Formula  Symmetry  Case  Functional  Remark  Result
amorphous La67Zr33 oxide  -  -  ML-r2SCAN  a learned potential made the glass  static dielectric constant 25.6
(11-1)-oriented monoclinic C12H11ClN2O3 surface  P2_1  -  ML-r2SCAN+rVV10  -  surface energy 0.13 J/m2
junction between GaAsP (P fraction 0.75) and GaAs grown on GaAs(001)  -  -  ML-HSE06 + spin-orbit coupling  this method failed a lab check  hole barrier from the first layer into the second -0.20 eV
orthorhombic K2Ba2Mg2S3O3  Cmcm  vacancy-mediated potassium self-diffusion, ion charge: 1, path: the easiest  ML-r2SCAN on a learned potential's paths  -  migration barrier 0.57 eV
(1-21)-oriented triclinic K4CuIn5Se10 surface  P-1  -  ML-r2SCAN+rVV10  -  ionization potential 4.70 eV
(100)-oriented triclinic Mn2GeTaSe6 surface  P-1  -  ML-r2SCAN+rVV10  -  work function 5.01 eV
orthorhombic AlO2H (100) with a TiSi2 (001) (Fddd) overlayer  -  -  ML-r2SCAN+rVV10  this method failed a lab check  work of separation 0.61 J/m²
ScAl3/4H-SiC (0001) metal-semiconductor junction  -  -  ML-r2SCAN  -  interface energy 1.61 J/m²